Estimated by a model fitted to DFT

## Fm3̄m Ag (100)/P4₂/m PdS (001) stack
ML-estimated r2SCAN+rVV10 results
remark: this method failed a lab check: work of separation
work of separation: 1.67 J/m²